# Values estimated by a neural network (not simulated directly)

When Cs<sub>4</sub>MgZn<sub>3</sub>F<sub>12</sub> in I4/mmm is calculated with ML-r2SCAN+U, the heat of formation is -3.01 eV atom⁻¹.
When GaNi<sub>12</sub>MoAs<sub>4</sub> in P3m1 is calculated with ML-DFT-r2SCAN, the heat of formation is -0.18 eV atom⁻¹.
We ran ML-DFT-r2SCAN on Pr2RhIn in F-43m and found that its heat of formation is -0.59 eV atom⁻¹.
When Hf<sub>9</sub>Sc<sub>3</sub>SbN<sub>5</sub> in Cm is calculated with ML-DFT-r2SCAN, the heat of formation is -1.20 eV atom⁻¹.
We ran ML-DFT-r2SCAN on tetragonal Sr₂Pb₂ErCu₃O₈ in P4/mmm and found that its heat of formation is -1.94 eV atom⁻¹.
We ran ML-DFT-r2SCAN on La2ScPt2Al3 in Cm and found that its heat of formation is -0.95 eV atom⁻¹.
We ran ML-DFT-r2SCAN on Pd3Ag2Al in P4/mmm and found that its heat of formation is -0.45 eV atom⁻¹.
We ran ML-DFT-r2SCAN on CrCuC in Pbcm and found that its heat of formation is 0.15 eV atom⁻¹.